Machine-learning estimates for known or invented materials (not first-principles results):

Q: What does ML-hybrid DFT (HSE06) give for Hf24ZrSi7O64 (P-42m)?
A: The electronic contribution to the dielectric constant is 4.0.

Q: What does ML-hybrid DFT (HSE06) give for Cs3Bi2Cl9 (P-3m1)?
A: The electronic contribution to the dielectric constant is 3.2.